Learned estimates of DFT results for known or invented materials

formula, symmetry, theory, estimated slope of the minimum direct gap vs. ln(V/V0) [eV]
Ca₂CrSnO₆, #123, ML-r2SCAN+U, -0.66
Ni₈GaB₁₅O₃₂, #1, ML-r2SCAN+U, -1.15
Tl₃CrSn₂O₉, #12, ML-r2SCAN+U, 0.19
Mg₂MoO₄, #91, ML-r2SCAN+U, 0.61
Sr₆Rh₃FeO₁₂, #5, ML-r2SCAN+U, -0.62
V2Co2PdO8, P-1, ML-r²SCAN, 1.42
Ni₂O(SeO₄), #141, ML-r2SCAN+U, 0.39
K4Ba9Hf3I2O16, I4/mmm, ML-r²SCAN, -0.64
RbScS₂, #166, ML-r²SCAN, 0.86
Al(BrO₃)₃, #173, ML-r²SCAN, 0.43
Li2MoO2F4, P21/c, ML-r²SCAN, -0.05
MoBr₂Cl, #18, ML-r2SCAN+rVV10, 0.67
arsenious sulfide (As₂S₃), #11, ML-r2SCAN+rVV10, 1.22
Ba₂MgB₆O₁₂, #2, ML-r²SCAN, -4.96
Sr₃CaGeN₄, #52, ML-r²SCAN, -3.97
RaMgZn2F8, P-1, ML-r²SCAN, -1.77
TiNbO4, I41md, ML-r2SCAN+U, 4.44
Zr₂TiGeO₈, #42, ML-r²SCAN, -3.14
C₁₀H₁₀Br₈N₂Sn, #2, ML-r2SCAN+rVV10, 0.24
Hf₂MoO₅, #2, ML-r²SCAN, 0.36
AlAsS4, P222, ML-r2SCAN+rVV10, 0.56
Sr₂MnHfSe₅, #36, ML-r2SCAN+rVV10, 3.03
Li₃NiFe₄O₈, #1, ML-r2SCAN+U, 1.83